Rough figures, taken from calculations and perturbed at random

4H-SiC, B on Si's site next to F on C's site; approximate HSE06; energy lowering upon pairing, B_Si(-1) + F_C(+3) → B_Si–F_C(+2): 2.48 eV